{"compound": "CuIn5O8", "space_group": "P3m1", "method": "ML-DFT-r2SCAN", "Fermi velocity v_F (rms) [×10⁵ m/s]": 1.24}
{"compound": "Zn3Pr3Si", "space_group": "C2/m", "method": "ML-DFT-r2SCAN", "intensity reflection coefficient at 650 nm [%]": 51.3}
{"compound": "Au4HfSc3", "space_group": "R-3m", "method": "ML-DFT-r2SCAN", "interband contribution to ε_2 at 1.5 eV": 7.4}
{"compound": "RuVBa4O8", "space_group": "Cmmm", "method": "ML-r2SCAN+U", "bulk modulus under hydrostatic loading [GPa]": 109}
{"compound": "Ir9CoMn2", "space_group": "P4/mmm", "method": "ML-DFT-r2SCAN", "Fermi velocity v_F (rms) [×10⁵ m/s]": 3.65}
{"compound": "Ca3Pd2Mn2", "space_group": "Pbcm", "method": "ML-DFT-r2SCAN", "Fermi velocity v_F (rms) [×10⁵ m/s]": 2.56}
{"compound": "SrRhP2O8", "space_group": "C2/m", "method": "ML-DFT-r2SCAN", "electron effective mass m_n* (density of states) [m_0]": 9.0}
{"compound": "Ac6B2Se9O3", "space_group": "P3121", "method": "ML-r2SCAN+rVV10 and r2SCAN", "strongest infrared line wavenumber [cm^-1]": 920}
{"compound": "TiAcCsGeTe5", "space_group": "C2221", "method": "ML-r2SCAN+rVV10", "energy separation to the next conduction band [eV]": 0.13}
{"compound": "C2H7FeO8As", "space_group": "P21/c", "method": "ML-r2SCAN+U+rVV10 shifted to the HSE06 gap", "birefringence at 589 nm": 0.082}
{"compound": "PtSn21Ni4V7", "space_group": "P-1", "method": "ML-DFT-r2SCAN", "maximum local moment m_max [μB]": 1.90}
{"compound": "La4Pd12P", "space_group": "I4/mmm", "method": "ML-DFT-r2SCAN", "real part of the relative permittivity at 633 nm": 8.4}